Estimates for ideal, clean interfaces

zinc-blende BN (110)/cubic Sc₄C₃ (110) interface / ML-predicted r2SCAN+rVV10 / interface separation energy: 2.15 J/m2
Pm-3n W(110) on P42/mnm V8N(100) / ML-predicted r2SCAN+rVV10 / interface separation energy: 5.59 J/m2
R-3 Pd20Te7(11-20) on R-3m RbHoSe2(10-14) / ML-predicted r2SCAN+rVV10 (remark: this method failed a lab check: work of separation) / interface separation energy: 0.91 J/m2
hexagonal Mg (0001)/orthorhombic BiVO₄ (010) interface / ML-predicted r2SCAN+rVV10 (remark: this method failed a lab check: work of separation) / interface separation energy: 1.4 J/m2
lorándite TlAsS₂ (001)/cubic BaSnO₃ (100) interface / ML-predicted r2SCAN+rVV10 / interface separation energy: 1.03 J/m2
C2 Ni5Ge3(100) on Amm2 BaTiO3(100) / ML-predicted r2SCAN+rVV10 (remark: this method failed a lab check: work of separation) / interface separation energy: 1.54 J/m2
L12 TmIn₃ (100)/cubic TiW (100) [bcc (100)] interface / ML-predicted r2SCAN+rVV10 / interface separation energy: 3.43 J/m2
interface between TiN (001) and B-terminated MoB₂ (0001) / ML-predicted r2SCAN+rVV10 (remark: this method has passed no lab check, and failed one on pairs that react) / work of interfacial separation per unit area: 2.24 J/m2
3C-Ag (110)/hexagonal Li₃P (0001) interface / ML-predicted r2SCAN+rVV10 (remark: this method failed a lab check: work of separation) / interface separation energy: 1.04 J/m2
tetragonal BiOCl (001)/tetragonal AgAuF₄ (100) interface / ML-predicted r2SCAN+rVV10 / interface separation energy: 0.27 J/m2
Imm2 Cu2GeTe3(101) on P21/m Ir4Si5(100) / ML-predicted r2SCAN+rVV10 / interface separation energy: 1.66 J/m2
tetragonal SrGa₄ (103)/cubic YZn (111) interface / ML-predicted r2SCAN+rVV10 / interface separation energy: 2.01 J/m2
B2 TmTl (111)/cubic LuMg (100) interface / ML-predicted r2SCAN+rVV10 / interface separation energy: 2.24 J/m2
Pm-3m NdZn(100) on Fm-3m Be2C(111) / ML-predicted r2SCAN+rVV10 (remark: this method failed a lab check: work of separation) / interface separation energy: 1.44 J/m2
hexagonal Cr₂AlC (0001)/spinel ZnRh₂O₄ (100) interface / ML-predicted r2SCAN+rVV10 (remark: this method failed a lab check: work of separation) / interface separation energy: 4.62 J/m2
hexagonal NbB₂ (101̄1)/CrSi2-type TaGe₂ (0001) interface / ML-predicted r2SCAN+rVV10 / interface separation energy: 3.13 J/m2
cubic LaRh₂ (110)/orthorhombic Si₂N₂O (100) interface / ML-predicted r2SCAN+rVV10 (remark: this method failed a lab check: work of separation) / interface separation energy: 3.02 J/m2
trigonal Ta₂C (011̄1)/hexagonal Hf (101̄0) interface / ML-predicted r2SCAN+rVV10 / interface separation energy: 4.24 J/m2
NaCl-type KH (110)/orthorhombic FeSe₂ (101) interface / ML-predicted r2SCAN+rVV10 / interface separation energy: 0.38 J/m2
Ta(110) on Al2SiO5(001) (andalusite structure) / ML-predicted r2SCAN+rVV10 (remark: this method failed a lab check: a work of adhesion's change between two substrates) / work of interfacial separation per unit area: 1.61 J/m2
interface between V (110) and CaMoO₄ (112) / ML-predicted r2SCAN+rVV10 (remark: this method failed a lab check: a work of adhesion's change between two substrates) / work of interfacial separation per unit area: 2.24 J/m2
monoclinic Ta₂O₅ (100)/wurtzite-derived Zn₂PN₃ (100) interface / ML-predicted r2SCAN+rVV10 / interface separation energy: 1.9 J/m2
ζ-Fe2N-type W₂C (010)/Nowotny–Juza LiZnN (110) interface / ML-predicted r2SCAN+rVV10 (remark: this method failed a lab check: work of separation) / interface separation energy: 3.06 J/m2
cubic Ni₃Ge (111)/cubic PbSe (111) interface / ML-predicted r2SCAN+rVV10 (remark: this method failed a lab check: work of separation) / interface separation energy: 1.05 J/m2
monoclinic Al₂Ge₂O₇ (100)/cubic C (100) interface / ML-predicted r2SCAN+rVV10 / interface separation energy: 2.27 J/m2
monoclinic Pd₇Se₂ (001)/rhombohedral MoS₂ (0001) interface / ML-predicted r2SCAN+rVV10 (remark: this method failed a lab check: work of separation) / interface separation energy: 0.7 J/m2
interface between Zr (0001) and W-terminated W₂B (001) / ML-predicted r2SCAN+rVV10 (remark: this method has passed no lab check, and failed one on pairs that react) / work of interfacial separation per unit area: 5.02 J/m2
3C-Ag (100)/cubic YPt₃ (111) interface / ML-predicted r2SCAN+rVV10 / interface separation energy: 2.57 J/m2
interface between Sr (111) and Y₂Si₂O₇ (111) / ML-predicted r2SCAN+rVV10 (remark: this method failed a lab check: a work of adhesion's change between two substrates) / work of interfacial separation per unit area: 0.94 J/m2
hexagonal BeO (112̄0)/cubic antiperovskite Na₃OCl (100) interface / ML-predicted r2SCAN+rVV10 / interface separation energy: 1.5 J/m2
I4/mmm Gd2BiO2(103) on Pnma BiCuS2(001) / ML-predicted r2SCAN+rVV10 (remark: this method failed a lab check: work of separation) / interface separation energy: 1.01 J/m2
cubic ScPd₃ (111)/CsCl-type PrMg (111) interface / ML-predicted r2SCAN+rVV10 / interface separation energy: 2.92 J/m2